These calculated values have been blurred a little, so none is exact.

Approximate r2SCAN (Ansatz, on VASP's structure, force limit: 0.01) segregation energy relative to the bulk for As in a void of the film (site 1, with 1 Ti, 3 Ge and 4 Si as neighbours) at a contact of amorphous Ti0.50(Si,Ge)0.50 on Si0.5Ge0.5, sample 14: about 1.6 eV.
In the case of sample 1 of silicon contacted by amorphous Ti$_{0.62}$Si$_{0.38}$ with the Si atom at site 3 of plane 2 (adjacent to 1 Ti and 4 Si) replaced by Al, the segregation energy relative to the bulk from approximate r2SCAN (VASP, relaxed, force limit: 0.01) is -0.9 eV.
Estimated segregation energy relative to the bulk for substitutional Ga on Si site 1 (1 Ge and 3 Si neighbors) in layer 5 of the a-Ti$_{0.33}$(Si,Ge)0.67/Si$_{0.5}$Ge$_{0.5}$ interface (sample 4) (approximate HSE06 (VASP, unrelaxed)): about -0.39 eV.
Within the approximate HSE06 with spin–orbit coupling approximation, the segregation energy relative to the bulk for the B-doped a-Ti$_{0.33}$Si$_{0.67}$/Si contact (sample 1, dopant on Si site 12 in the film, coordination 4 Ti + 4 Si) takes the value -0.8 eV.
If you need the segregation energy relative to the bulk for Al for Si in plane 3 (site 1, with 1 Ge and 3 Si as neighbours) at a contact of amorphous Ti0.50(Si,Ge)0.50 on Si0.5Ge0.5, wide sample 3, approximate HSE06 (Ansatz, unrelaxed) gives 0.0 eV.
Density functional theory with approximate r2SCAN (VASP, relaxed) puts the segregation energy relative to the bulk for B in a void of the film (site 3, with 1 Si as neighbours) at a contact of amorphous Ti0.33Si0.67 on Si, sample 4 at about -0.31 eV.
